Machine-learning estimates, not calculations

Zr5Ge3(10-10) (P6_3/mcm)/InGaP2(112) (P-4m2) [zincblende (110)] stack by estimated r2SCAN+rVV10 (remark: this method failed a lab check: work of separation) => interface separation energy 2.69 J/m^2
Pm-3m YbPd(110) on Cmcm ZrGe2(021) by estimated r2SCAN+rVV10 => interface separation energy 2.05 J/m^2
ScAs(100) (Fm-3m)/TiW(100) (Fd-3m) [bcc (100)] stack by estimated r2SCAN+rVV10 => interface separation energy 2.24 J/m^2
Cmcm Al2TiO5(011) on P-3m1 Tm2O2S(0001) by estimated r2SCAN+rVV10 => interface separation energy 1.21 J/m^2
BaMg2Sb2(10-11) (P-3m1)/Ca2Ge(100) (Pnma) stack by estimated r2SCAN+rVV10 => interface separation energy 0.95 J/m^2
AgI(110) (F-43m)/Ga2O3(100) (C2/m) stack by estimated r2SCAN+rVV10 => interface separation energy 0.21 J/m^2
Ta2C(10-10) (P-3m1)/NdCd(110) (Pm-3m) stack by estimated r2SCAN+rVV10 => interface separation energy 3.16 J/m^2
GaN(11-20) (P6_3mc)/CaHBr(001) (P4/nmm) stack by estimated r2SCAN+rVV10 => interface separation energy 0.55 J/m^2
P42/mnm MgF2(110) on P63/mmc InGaO3(10-10) by estimated r2SCAN+rVV10 => interface separation energy 0.62 J/m^2
Bi4Se3(0001) (R-3m)/VB2(10-11) (P6/mmm) stack by estimated r2SCAN+rVV10 => interface separation energy 0.78 J/m^2
Pnma BaCl2(001) on P-421m BaTe3(101) by estimated r2SCAN+rVV10 => interface separation energy 0.51 J/m^2
Pd4Se(001) (P-42_1c)/Ta(110) (Im-3m) stack by estimated r2SCAN+rVV10 => interface separation energy 4.78 J/m^2
SrNb4O6(001) (P4/mmm)/CuTe(001) (Pmmn) stack by estimated r2SCAN+rVV10 => interface separation energy 1.04 J/m^2
TiAl(101) coating on SrMoO4(001) by estimated r2SCAN+rVV10 (remark: this method failed a lab check: a work of adhesion's change between two substrates) => work of interfacial separation per unit area 1.39 J/m^2
TiAlN2(001) (P4/mmm) [rock salt (100)]/C(0001) (P6_3/mmc) stack by estimated r2SCAN+rVV10 => interface separation energy 0.83 J/m^2
Fm-3m CeO2(110) on Pnma GdGaO3(100) by estimated r2SCAN+rVV10 => interface separation energy 1.87 J/m^2
RuO2(110) (P4_2/mnm)/InGaSb2(100) (P-4m2) [zincblende (110)] stack by estimated r2SCAN+rVV10 (remark: this method failed a lab check: work of separation) => interface separation energy 1.44 J/m^2
Ta2N(10-10) (P-31m)/TaIr3(111) (Pm-3m) stack by estimated r2SCAN+rVV10 => interface separation energy 4.92 J/m^2
Ir(100) (Fm-3m)/ZrO2(001) (P4_2/nmc) stack by estimated r2SCAN+rVV10 (remark: this method failed a lab check: work of separation) => interface separation energy 1.79 J/m^2
LuN(100) (Fm-3m)/Y3TaO7(010) (C222_1) stack by estimated r2SCAN+rVV10 => interface separation energy 0.76 J/m^2
Ta(111) (Im-3m)/CaGeN2(110) (I-42d) stack by estimated r2SCAN+rVV10 (remark: this method failed a lab check: work of separation) => interface separation energy 3.47 J/m^2
Pm-3m PdCu3(100) on Fd-3m YNi2(111) by estimated r2SCAN+rVV10 => interface separation energy 3.29 J/m^2
LiGa(111) (Fd-3m)/Nb3Sn(111) (Pm-3n) stack by estimated r2SCAN+rVV10 => interface separation energy 2.58 J/m^2
VN(100) (Fm-3m)/CuI(110) (F-43m) stack by estimated r2SCAN+rVV10 (remark: this method failed a lab check: work of separation) => interface separation energy 0.56 J/m^2